Surrogate-model predictions

monoclinic HfO2, B_Hf-Sn_Hf pair; ML-predicted HSE06 (remark: shallow levels aren't counted); transition level above valence band (0/-1) 0.99 eV
alpha-Al2O3 in R-3c, Ta on Al's site next to a vacancy of O; estimated HSE06 (remark: shallow levels aren't counted); -2/-3 level relative to the VBM 7.85 eV